# Properties predicted by machine learning for possibly hypothetical materials

[ML-r2SCAN] MnCo4Zn(0001) surface [P3m1]: surface energy = 1.91 J/m^2
[ML-r²SCAN+rVV10] AlAsI6 [C2/m], (110) surface: surface energy = 0.13 J/m^2